Estimates for ideal, clean interfaces

* Cmcm YGe(001) on F4̄3m zinc selenide (111)B: surrogate r²SCAN+rVV10 (remark: this method failed a lab check: work of separation) work of separation per unit area 1.46 J/m2
* P6₃/mmc lanthanum fluoride selenide (101̄0) on P1̄ Nb₂Se₉(001): surrogate r²SCAN+rVV10 work of separation per unit area 0.35 J/m2
* C2/m CoGe(001) on Fm-3m SnF3(110): surrogate r²SCAN+rVV10 (remark: this method failed a lab check: work of separation) work of separation per unit area 1.27 J/m2
* Fm-3m ScSe(100) on Im-3m Ta(110): surrogate r²SCAN+rVV10 work of separation per unit area 2.32 J/m2
* I4/m Ti₅Te₄(110) on P4/nmm Ba₂OTe(001): surrogate r²SCAN+rVV10 (remark: this method failed a lab check: work of separation) work of separation per unit area 0.4 J/m2
* P6₃/mmc Nb₂AlC(0001) on P6/mmm scandium diboride (101̄1): surrogate r²SCAN+rVV10 work of separation per unit area 4.11 J/m2
* F-43m CuCl(110) on Fm-3m Li3Sb(110): surrogate r²SCAN+rVV10 work of separation per unit area 0.85 J/m2
* P4/mmm NbIr(101) on Im-3m Ta(110): surrogate r²SCAN+rVV10 work of separation per unit area 4.92 J/m2
* I4̄2d silica(101) on P6₃/mmc sodium phosphide (101̄0): surrogate r²SCAN+rVV10 work of separation per unit area 2.31 J/m2
* Sr(111) on Pt-ended PtCoO2(0001) (delafossite structure): surrogate r²SCAN+rVV10 (remark: this method has passed no lab check, and failed one on pairs that react) interface separation energy 3.65 J/m2
* I4₁md tantalum arsenide (101) on I4̄2d zinc cyanamide (110): surrogate r²SCAN+rVV10 (remark: this method failed a lab check: work of separation) work of separation per unit area 0.96 J/m2
* nickel(001)/yttrium orthovanadate (100) (zircon structure): surrogate r²SCAN+rVV10 (remark: this method failed a lab check: a work of adhesion's change between two substrates) interface separation energy 1.21 J/m2
* P6₃/mmc hafnium(101̄0) on P6₃/mmc Zr₂InN(0001): surrogate r²SCAN+rVV10 work of separation per unit area 3.6 J/m2
* Fm3̄m ytterbium(110) on P6₃/mmc rhenium(101̄0): surrogate r²SCAN+rVV10 work of separation per unit area 2.74 J/m2
* P6/mmm yttrium diboride (101̄1) on I4/mmm Mn₂Au(110): surrogate r²SCAN+rVV10 work of separation per unit area 2.43 J/m2
* Fm3̄m Co₂MnGa(100) on Pm3̄m Ti₃AlC(110): surrogate r²SCAN+rVV10 work of separation per unit area 4.86 J/m2